Machine-learning estimates, not calculations

3C-GaP, Nᵢ-La_{Ga} by surrogate HSE06 hybrid DFT => E_b for La_{Ga} (q = 0) + Nᵢ (q = +1) -> (La_{Ga}–Nᵢ) (q = +1) (energy released on pairing) 0.42 eV